Calculated results with some random noise added

formula; space group; case; theory; ε(+1/0) − E_V [eV]
monoclinic HfO2; P21/c; 1NN complex of a vacancy left by a missing O atom with La on the Hf sublattice; approximate HSE06; 4.44